# Predictions of a model fitted to DFT for materials that may not exist (not simulated directly)

Task: estimate the ML-r2SCAN with HSE06's shift result for amorphous Li51Bi29Zr20 oxide (remark: a learned potential made the glass; this method failed a lab check).
Answer: predicted Tauc gap 3.51 eV

Q: What does ML-r2SCAN with HSE06's shift give for a-Ag0.35Ge0.42Te0.23 (remark: a learned potential made the glass; this method failed a lab check)?
A: The predicted Tauc gap is 0.35 eV.

Task: estimate the ML-r2SCAN with HSE06's shift result for amorphous Zr62La38 oxynitride with 30% N (remark: a learned potential made the glass; this method failed a lab check).
Answer: predicted Tauc gap 3.36 eV

Task: estimate the ML-r2SCAN with HSE06's shift result for a-B0.46Ti0.32W0.22O1.99 (remark: a learned potential made the glass; this method failed a lab check).
Answer: predicted Tauc gap 4.24 eV

Q: What does ML-r2SCAN with HSE06's shift give for a-Al0.8La0.11Ba0.09O1.455 (remark: a learned potential made the glass; this method failed a lab check)?
A: The predicted Tauc gap is 6.07 eV.

Task: estimate the ML-r2SCAN with HSE06's shift result for amorphous Ge49As14Te37 (remark: a learned potential made the glass; this method failed a lab check).
Answer: predicted Tauc gap 0.36 eV

Task: estimate the ML-r2SCAN with HSE06's shift result for a-Si0.39La0.33Al0.19Sr0.09O1.65 (remark: a learned potential made the glass; this method failed a lab check).
Answer: predicted Tauc gap 6.26 eV

Q: What does ML-r2SCAN with HSE06's shift give for a-Ga0.27Ge0.46Se0.27 (remark: a learned potential made the glass; this method failed a lab check)?
A: The predicted Tauc gap is 0.79 eV.

Task: estimate the ML-r2SCAN with HSE06's shift result for a-La0.69Ge0.25Se0.06 (remark: a learned potential made the glass; this method failed a lab check).
Answer: predicted Tauc gap 2.15 eV

Task: estimate the ML-r2SCAN with HSE06's shift result for amorphous Hf92Si8 oxide (remark: a learned potential made the glass; this method failed a lab check).
Answer: predicted Tauc gap 5.55 eV

Task: estimate the ML-r2SCAN with HSE06's shift result for a-Si0.18Te0.12Se0.7 (remark: a learned potential made the glass; this method failed a lab check).
Answer: predicted Tauc gap 1.38 eV

Task: estimate the ML-r2SCAN with HSE06's shift result for a-TeO$_{2}$-SiO$_{2}$-Al$_{2}$O$_{3}$ (40.4 mol% SiO$_{2}$ and 9.3 mol% Al$_{2}$O$_{3}$, balance TeO$_{2}$) (remark: a learned potential made the glass; this method failed a lab check).
Answer: predicted Tauc gap 3.92 eV

Task: estimate the ML-r2SCAN with HSE06's shift result for a-Nb0.79Sr0.15Al0.06O2.215 (remark: a learned potential made the glass; this method failed a lab check).
Answer: predicted Tauc gap 4.28 eV

Q: What does ML-r2SCAN with HSE06's shift give for a-Al0.88Na0.12O1.38 (remark: a learned potential made the glass; this method failed a lab check)?
A: The predicted Tauc gap is 5.36 eV.

Q: What does ML-r2SCAN with HSE06's shift give for a-Ta0.78B0.15Si0.07O2.315 (remark: a learned potential made the glass; this method failed a lab check)?
A: The predicted Tauc gap is 4.77 eV.

Q: What does ML-r2SCAN with HSE06's shift give for amorphous Zr71Au29 oxide (remark: a learned potential made the glass; this method failed a lab check)?
A: The predicted Tauc gap is 3.92 eV.